Surrogate-model predictions

Co(111) [Fm-3m] grown on Pt$_{3}$Si(11-1) [C2/m] | ML-estimated r²SCAN+rVV10 | work of separation 3.92 J/m^2
Rh(110) [Fm-3m] grown on Cs$_{2}$TeCl$_{6}$(110) [Fm-3m] | ML-estimated r²SCAN+rVV10 (remark: this method failed a lab check: work of separation) | work of separation 0.61 J/m^2
YSi(111) [Cmcm] grown on SrRuO$_{3}$(010) [Pnma] | ML-estimated r²SCAN+rVV10 | work of separation 4.43 J/m^2
Mo(110)/W$_{5}$Si$_{3}$(101) | ML-estimated r²SCAN+rVV10 (remark: this method has passed no lab check, and failed one on pairs that react) | work of separation 4.78 J/m^2
I4/mmm Ba2ZrS4(001) on Pnma Sr3GeO(010) | ML-estimated r²SCAN+rVV10 | work of separation 0.98 J/m^2
CaGa$_{2}$As$_{2}$(10-14) [R-3m] grown on Na$_{2}$Se(111) [Fm-3m] | ML-estimated r²SCAN+rVV10 | work of separation 0.51 J/m^2
P4/mmm PdHg(110) on Fm-3m Rh(111) | ML-estimated r²SCAN+rVV10 | work of separation 3 J/m^2
InBi(001) [P4/nmm] grown on In(101) [I4/mmm] | ML-estimated r²SCAN+rVV10 | work of separation 0.59 J/m^2
Fm-3m ZrN(100) on P4/mbm YB4(001) | ML-estimated r²SCAN+rVV10 | work of separation 3.03 J/m^2
LiGa(111) [Fd-3m] grown on SrAgP(10-12) [P6$_{3}$/mmc] | ML-estimated r²SCAN+rVV10 (remark: this method failed a lab check: work of separation) | work of separation 1.06 J/m^2
Pm-3m FeNi3(111) on Pnnm RuP2(010) | ML-estimated r²SCAN+rVV10 (remark: this method failed a lab check: work of separation) | work of separation 3.61 J/m^2
I4/mcm Zr2Si(101) on Fm-3m ThGe(100) | ML-estimated r²SCAN+rVV10 | work of separation 2.32 J/m^2
KMgF$_{3}$(100) [Pm-3m] grown on ZnSiAs$_{2}$(100) [I-42d] | ML-estimated r²SCAN+rVV10 | work of separation 0.24 J/m^2
CoGa$_{3}$(111) [P4$_{2}$/mnm] grown on Se(10-10) [P3$_{1}$21] | ML-estimated r²SCAN+rVV10 (remark: this method failed a lab check: work of separation) | work of separation 1.18 J/m^2
RuSi(100) [P2$_{1}$3] grown on Cu$_{2}$CdSiSe$_{4}$(010) [Pmn2$_{1}$] | ML-estimated r²SCAN+rVV10 | work of separation 1.28 J/m^2
Fm-3m ScS(100) on Pm-3m LuMg(100) | ML-estimated r²SCAN+rVV10 | work of separation 2.23 J/m^2
LaNi$_{2}$(100) [Fd-3m] grown on W(100) [Pm-3n] | ML-estimated r²SCAN+rVV10 | work of separation 4.61 J/m^2
Ti$_{3}$Se$_{4}$(10-10) [P6$_{3}$/m] grown on Pb$_{3}$O$_{4}$(100) [Pbam] | ML-estimated r²SCAN+rVV10 (remark: this method failed a lab check: work of separation) | work of separation 2.97 J/m^2
Ti$_{2}$GaC(0001) [P6$_{3}$/mmc] grown on Co(0001) [P6$_{3}$/mmc] | ML-estimated r²SCAN+rVV10 | work of separation 5.07 J/m^2
LaRh(010) [Cmcm] grown on BP(100) [F-43m] | ML-estimated r²SCAN+rVV10 (remark: this method failed a lab check: work of separation) | work of separation 2.74 J/m^2
YAg(111) [Pm-3m] grown on SiC(110) [F-43m] | ML-estimated r²SCAN+rVV10 (remark: this method failed a lab check: work of separation) | work of separation 2.84 J/m^2
Sb(0001) [R-3m] grown on HgCdO$_{2}$(010) [C2/m] | ML-estimated r²SCAN+rVV10 (remark: this method failed a lab check: work of separation) | work of separation 0.56 J/m^2
Ta$_{4}$N$_{5}$(001) [I4/m] grown on MgAg(110) [Pm-3m] | ML-estimated r²SCAN+rVV10 | work of separation 1.65 J/m^2
Ba$_{2}$ZnBi$_{2}$(010) [Ibam] grown on CaSO$_{4}$(010) [Cmcm] | ML-estimated r²SCAN+rVV10 | work of separation 0.63 J/m^2
MnAs(10-10) [P6$_{3}$/mmc] grown on SnO$_{2}$(110) [P4$_{2}$/mnm] | ML-estimated r²SCAN+rVV10 (remark: this method failed a lab check: work of separation) | work of separation 1.19 J/m^2
Pm-3m ZrRu(100) on I4/mmm Ca4Bi2O(001) | ML-estimated r²SCAN+rVV10 (remark: this method failed a lab check: work of separation) | work of separation 2.21 J/m^2
KF(100) [Fm-3m] grown on InGaSb$_{2}$(100) [P-4m2] [zincblende (110)] | ML-estimated r²SCAN+rVV10 | work of separation 0.27 J/m^2
R-3m RbLaO2(10-14) on Cmce P(010) | ML-estimated r²SCAN+rVV10 | work of separation 0.47 J/m^2
Ta$_{2}$Se$_{3}$(10-1) [P2$_{1}$/m] grown on PrH$_{2}$(111) [Fm-3m] | ML-estimated r²SCAN+rVV10 | work of separation 1.18 J/m^2
I4/mcm Mo2B(101) on Pnma Ir3Si4(100) | ML-estimated r²SCAN+rVV10 | work of separation 4.8 J/m^2
LaGaO$_{3}$(100) [Pnma] grown on K$_{2}$SiF$_{6}$(110) [Fm-3m] | ML-estimated r²SCAN+rVV10 | work of separation 0.54 J/m^2
Fm-3m Rh(110) on Cmcm CaTi2O4(021) | ML-estimated r²SCAN+rVV10 | work of separation 3.98 J/m^2